Estimates, from a fitted model

Columns: ML-estimated band-gap energy [electron volts]; ML-estimated formation enthalpy [eV/atom]; ML-estimated bulk modulus K [GPa]; ML-estimated polycrystalline shear modulus [gigapascals]
Li<sub>0.15</sub>K<sub>0.85</sub>InGe is 0.39 -0.27 29 17
Pb<sub>0.18</sub>Ba<sub>2.82</sub>TlS<sub>4</sub>Br is 2.3 -1.8 33 16
ZnSiS is 2.1 -0.58 68 41
Cu1.6Zn1.25Sn0.98S0.7Se3.3 is 1.2 -0.52 59 25
Br<sub>6</sub>CdTl<sub>4</sub> (P4/mnc, #128) is 3.1 -0.9 18 8
Ba<sub>2</sub>As<sub>1.1</sub>Sb<sub>0.9</sub>S<sub>5</sub> is 1.9 -1.2 30 17
Rb0.15Cs0.85PbI3 is 1.9 -1.1 12 6.4
LiGaAl4S8 is 3.6 -1.3 65 31
Zn<sub>1.007</sub>S<sub>0.567</sub>Te<sub>0.378</sub>Sb<sub>0.049</sub> is 2.3 -0.80 67 29
Ga<sub>2</sub>LiSbTe<sub>5</sub> is 0.9 -0.47 25 12
Sn<sub>0.84</sub>Co<sub>0.16</sub>O<sub>2</sub> is 3.2 -1.8 210 90
Ba0.97S1.9Se0.1 is 2.5 -1.7 41 15
Ag<sub>2</sub>In<sub>2</sub>SiS<sub>0.48</sub>Se<sub>5.52</sub> is 1.8 -0.52 39 16
Al<sub>0.8</sub>Ga<sub>0.2</sub>N is 5.3 -1.5 200 120
In<sub>0.58</sub>Ga<sub>0.42</sub>CuSe<sub>2</sub> is 1.2 -0.54 60 25
Sn<sub>2</sub>AlCsSe<sub>6</sub> is 2.1 -0.8 20 12